All values below are estimates from a machine-learned model of what the named method would give, not calculations or measurements. Some random noise has been added.

When 1L-WS2 containing an extra Cr atom on the monolayer and C at a site normally held by W as nearest neighbours is treated with ML-predicted hybrid DFT (HSE06), the complex binding energy (sum of the two neutral formation energies minus that of the neutral pair) is 6.3 eV.
Our ML-predicted hybrid DFT (HSE06) estimate of the pair binding energy (energy released on pairing) for neutral defects for a S–Zn defect pair (S_N–Zn_i) in BN (#216) is 0.5 eV.
Entry for a nearest-neighbor Scᵢ–Ba_{Ga} pair in monoclinic Ga₂O₃: ML-predicted hybrid DFT (HSE06) binding energy (positive if they attract) (between neutral defects) = 4.5 eV.
This section concerns the complex formed by sulfur on the arsenic site and silver in an interstitial position in cubic BAs, whose binding energy Eb for neutral defects (> 0 is attractive) in ML-predicted hybrid DFT (HSE06) is about 1.1 eV.
